Within ML-r2SCAN+rVV10 with HSE06 band edges, Pt(111) on ZnWO4(010) (wolframite structure) is found to have a Φ<sub>Bn</sub> of 1.29 eV.
Within ML-r2SCAN+rVV10, SnNb<sub>2</sub>S<sub>4</sub> [R-3m, no. 166] is found to have a predicted bandgap energy of 0.00 eV.
Within ML-r²SCAN, Sc<sub>2</sub>Mg<sub>2</sub>IrAu<sub>6</sub> [P4/mmm, no. 123] is found to have a G-modulus of 38.9 GPa.
Within ML-HSE06 on a learned potential's paths, Rb migration by the vacancy mechanism in RbUO2(NO3)3 [C2/c] (charge: 1, path: the easiest) is found to have a barrier height for migration of 1.18 eV.
Ba<sub>x</sub>Ca<sub>1−x</sub>HfO<sub>3</sub> (x = 0.5)/SrTiO<sub>3</sub>, pseudomorphic on YScO<sub>3</sub>(001) was studied in an ML model of a dielectric-dependent hybrid + spin-orbit coupling (remark: this method failed a lab check), where its conduction band offset (SrTiO<sub>3</sub> relative to Ba<sub>0.5</sub>Ca<sub>0.5</sub>HfO<sub>3</sub>) equals -1.81 eV.
Within an ML model of a dielectric-dependent hybrid + spin-orbit coupling, KNbO<sub>3</sub>/Sr<sub>0.5</sub>Ca<sub>0.5</sub>Sn<sub>0.5</sub>Ti<sub>0.5</sub>O<sub>3</sub>, pseudomorphic on LaGaO<sub>3</sub>(001) (remark: this method failed a lab check) is found to have a conduction band offset (Sr<sub>0.5</sub>Ca<sub>0.5</sub>Sn<sub>0.5</sub>Ti<sub>0.5</sub>O<sub>3</sub> relative to KNbO<sub>3</sub>) of 2.06 eV.
CuInAlTe<sub>4</sub> [Pmma, no. 51] was studied in ML-GGA-PBEsol, where its ρ(300 K) equals 59 μΩ-cm.
Within ML-r²SCAN, the (0001) surface of Y3Rh4Cu [R-3m] is found to have a surface energy per unit area of 1.60 J/m2.
the (111) Sr<sub>2</sub>CaCo<sub>6</sub>Si<sub>6</sub> surface [Cm, no. 8] was studied in ML-r²SCAN, where its E<sub>vac</sub> − E<sub>F</sub> equals 3.42 eV.
AlTaRhIr [P-3m1, no. 164] was studied in ML-r²SCAN, where its predicted bandgap energy equals 0.00 eV.
Within ML-r²SCAN, LiMg<sub>2</sub>AgPo<sub>5</sub>O<sub>13</sub> [P-1, no. 2] is found to have an ε<sub>∞</sub> (r2SCAN) of 5.02.
Within ML-r2SCAN+rVV10, RbBaPaS<sub>4</sub> [I4mm, no. 107] (at a temperature of 300 K) is found to have a κ<sub>L</sub> (isotopically pure) of 1.10 W/mK.
amorphous Ge24Ga25Te51 was studied in ML-r2SCAN+rVV10 (remark: a learned potential made the glass), where its density equals 5.37 g/cm3.
Within ML-r2SCAN+rVV10, a two-layer NiBiS3 slab (remark: this method failed a lab check) is found to have a separation energy per unit area of 0.442 J/m2.
Ba<sub>2</sub>Mg<sub>3</sub>Zn<sub>6</sub> [Cmmm, no. 65] was studied in ML-r²SCAN, where its K<sub>0</sub> equals 36.8 GPa.
Fe (110) deposited on NaF (001) was studied in ML-r2SCAN+rVV10 (remark: this method failed a lab check), where its interface separation energy equals 0.43 J/m2.
Within ML-r2SCAN+rVV10, LuBr<sub>3</sub> in bilayer form (remark: this method failed a lab check) is found to have a separation energy per unit area of 0.180 J/m2.
Within ML-r²SCAN, Mg2TaB6Pd6Rh5 [P21/m] is found to have an unscreened plasma frequency of 3.14 eV.
Ba<sub>2</sub>P<sub>7</sub>Al<sub>12</sub> [P-6, no. 174] was studied in ML-r²SCAN, where its unscreened plasma frequency equals 2.34 eV.
Within ML-HSE, Ca<sub>2</sub>AlTiGe<sub>2</sub>O<sub>9</sub>F [P1, no. 1] is found to have a predicted bandgap energy of 5.02 eV.
the (100) GeB<sub>2</sub>O<sub>4</sub> surface [Pbcn, no. 60] (from the bulk band edges) was studied in ML-HSE, where its ionisation energy equals 6.61 eV.
Within ML-HSE06 + spin-orbit coupling, Ge/ZnS<sub>1−x</sub>Se<sub>x</sub> (x = 0.9375), pseudomorphic on GaAs(001) (remark: this method failed a lab check) is found to have a valence band offset (Ge relative to ZnS<sub>0.0625</sub>Se<sub>0.9375</sub>) of 1.50 eV.
the (012) SrAu<sub>10</sub>Al<sub>2</sub> surface [Fmmm, no. 69] was studied in ML-r²SCAN, where its E<sub>vac</sub> − E<sub>F</sub> equals 4.44 eV.
Within ML-r2SCAN+rVV10, Li2MoF6 [C2/m] is found to have a heat of formation of -2.99 eV atom⁻¹.